# Estimates from a network trained on simulations for possibly hypothetical materials (not first-principles results)

| formula | symmetry | method | remark | highest optical phonon frequency at Γ [1/cm] |
|---|---|---|---|---|
| Ca2Nb2O7 | P21 | ML-r2SCAN | without LO-TO splitting | 879 |
| C₁₆H₁₇ClO₆ | No. 5 | ML-r2SCAN | without LO-TO splitting | 3266 |
| RhTiGe | No. 62 | ML-r2SCAN | without LO-TO splitting | 298 |
| Hf₁₁Ca₄O₂₆ | No. 13 | ML-r2SCAN | without LO-TO splitting | 798 |
| Ba₂(H₂SbO₃)₂(C₂O₄) | No. 15 | ML-r2SCAN+rVV10 | without LO-TO splitting | 3730 |
| MnB₃P₂S₂ | No. 115 | ML-HSE06 | without LO-TO splitting | 808 |
| Zr16InB3 | P63mc | ML-r2SCAN | without LO-TO splitting | 418 |
| Al₂Cs₂Si₃O₁₀ | No. 43 | ML-r2SCAN | without LO-TO splitting | 1128 |